V₇Mo₃Cr₂ [I4/mmm]; ML-r2SCAN meta-GGA; plasma frequency ωp 5.2 eV
Rb3TiNbSi3O12 [P3m1]; ML-r2SCAN meta-GGA; optical dielectric constant calculated with r2SCAN 3.2
CoV(PO₄)₂ [P2₁/m]; ML-HSE06 hybrid DFT; electronic contribution to the dielectric constant 3.7
YScO3 [Pnma]; ML-r2SCAN meta-GGA; direction-averaged phonon thermal conductivity of the isotopically pure crystal at 300 K from the Boltzmann transport equation with r2SCAN 4 W/mK
CoAl(110) on top of Sn-terminated orthorhombic perovskite-type CaSnO₃(010); ML-r2SCAN+rVV10 with HSE06 band edges; n-type Schottky barrier 1.0 eV
CaAlP [P4/nmm]; ML-rev-vdW-DF2; E_f -0.8 eV per atom
RbVTeO6 [Ima2], at 300 K; ML-r2SCAN+U; isotopically pure lattice thermal conductivity 2.3 W/mK
LaP3O9·3H2O [P-6]; ML-r2SCAN meta-GGA; electron effective mass 1.1 m_0
BiNbF₇ [C2/c]; ML-r2SCAN+rVV10; estimated energy gap 1.1 eV
NiPd₈Pt₂ [C2/m]; ML-r2SCAN meta-GGA; shear modulus 61 GPa
Si0.875Sn0.125/Al0.0625Ga0.9375As0.375P0.625 on Si0.78125Ge0.21875(110); ML-HSE06 + spin-orbit coupling (remark: this method failed a lab check); CBO (second layer − the first layer) 0.6 eV
BaGeAs₂ [C2/c]; ML-r2SCAN meta-GGA; direction-averaged phonon thermal conductivity of the isotopically pure crystal at 300 K from the Boltzmann transport equation with r2SCAN 0.8 W/mK
Mg(OH)₂(H₂O) (2L); ML-r2SCAN+rVV10 (remark: this method failed a lab check); separation energy per unit area 0.61 J/m²
MgPTe₃ (2L); ML-r2SCAN+rVV10 (remark: this method failed a lab check); separation energy per unit area 0.25 J/m²
Mg(BF4)2 [C2/m]; ML-r2SCAN+rVV10; estimated energy gap 7.7 eV
NaH₃Se₂O₆ (sodium trihydrogen selenite) [P2₁/c], (101) surface, from the bulk band edges; ML-r2SCAN meta-GGA; VBM depth below vacuum 7.2 eV
amorphous Sb24Si12Se36Te28; ML-r2SCAN meta-GGA (remark: a learned potential made the glass); dielectric constant κ (static) 20
Sb₂TeS₂ [R3̄m]; ML-HSE06 hybrid DFT; electronic contribution to the dielectric constant 19
YV₂O₆(IO₃) [Pbcm], missing oxygen atom; ML-HSE06 hybrid DFT (remark: further charges may be stable); (0/-) level relative to the valence band maximum 3.3 eV
Ca(BrO3)2 [Pa-3], (111) surface; ML-GGA-PBEsol; VBM depth below vacuum 7.2 eV
(123̄0)-oriented Zr₄Ni₃ surface [P6₃/m]; ML-r2SCAN meta-GGA; work function φ 3.7 eV
Ni₆Zr₇S₁₄ [P3]; an ML model of an optimally tuned hybrid; estimated energy gap 0.6 eV
Be5Au on ZnTe(110); ML-r2SCAN with HSE06 band edges (remark: this method failed a lab check); n-type Schottky barrier 0.9 eV
ordered Cd₀.₆Zn₀.₄S₀.₂Se₀.₈ [Imm2]; an ML model of an optimally tuned hybrid with spin-orbit coupling; estimated energy gap 2.2 eV